Neural-network predictions for materials that may not exist:

P63/mmc Ti(10-11) deposited on Pna21 MgSiN2(010) / ML-r²SCAN+rVV10 with HSE06 band edges (remark: this method failed a lab check) / E_c − E_F at the interface 2.39 eV
Fm-3m Au(111) deposited on R-3m NaHF2(01-12) / ML-r²SCAN+rVV10 with HSE06 band edges (remark: this method failed a lab check) / E_c − E_F at the interface 4.41 eV
P63/mmc CuS(0001) on F-43m CuI(100) / ML-r²SCAN+rVV10 with HSE06 band edges (remark: this method failed a lab check) / E_c − E_F at the interface 1.70 eV
P-3m1 TiSe2(0001) deposited on F-43m SiGe(110) / ML-r²SCAN+rVV10 with HSE06 band edges (remark: this method failed a lab check) / E_c − E_F at the interface 0.66 eV
Fm-3m TaN(100) on Cmcm Sr3Sn2O7(100) / ML-r²SCAN+rVV10 with HSE06 band edges (remark: this method failed a lab check) / E_c − E_F at the interface -0.20 eV
Fm-3m TiN(100) deposited on F-43m AgCl(100) / ML-r²SCAN+rVV10 with HSE06 band edges (remark: this method failed a lab check) / E_c − E_F at the interface 0.13 eV
Fm-3m TiN(100) deposited on R-3c TeO3(10-11) / ML-r²SCAN+rVV10 with HSE06 band edges (remark: this method failed a lab check) / E_c − E_F at the interface -0.21 eV
Fm-3m Ag(100) deposited on I23 Bi12GeO20(110) / ML-r²SCAN+rVV10 with HSE06 band edges (remark: this method failed a lab check) / E_c − E_F at the interface 0.98 eV
Fm-3m Ni(111) deposited on Pbam Bi2Al4O9(010) / ML-r²SCAN+rVV10 with HSE06 band edges (remark: this method failed a lab check) / E_c − E_F at the interface 1.30 eV
Fm-3m Co(100) on Immm RbO(011) / ML-r²SCAN+rVV10 with HSE06 band edges (remark: this method failed a lab check) / E_c − E_F at the interface 2.64 eV
P63/mmc Mg(10-11) deposited on I-42m Cu2CdSnS4(103) / ML-r²SCAN+rVV10 with HSE06 band edges (remark: this method failed a lab check) / E_c − E_F at the interface 0.12 eV
R-3m Bi(01-12) on F-43m AlP(110) / ML-r²SCAN+rVV10 with HSE06 band edges (remark: this method failed a lab check) / E_c − E_F at the interface 0.84 eV
Pnnm CuSe2(010) deposited on Fm-3m CdF2(111) / ML-r²SCAN+rVV10 with HSE06 band edges (remark: this method failed a lab check) / E_c − E_F at the interface 1.30 eV
Pm-3m RuAl(110) deposited on I-42m Cu2HgSiTe4(110), coincidence cell 3 / ML-r²SCAN+rVV10 with HSE06 band edges (remark: this method failed a lab check) / E_c − E_F at the interface 0.34 eV
R32 Ni3S2(10-11) on I-42m Cu2ZnGeSe4(001) / ML-r²SCAN+rVV10 with HSE06 band edges (remark: this method failed a lab check) / E_c − E_F at the interface 0.20 eV
Pm-3m AuZn(110) on R-3 La4Ti3O12(0001) / ML-r²SCAN+rVV10 with HSE06 band edges (remark: this method failed a lab check) / E_c − E_F at the interface 0.86 eV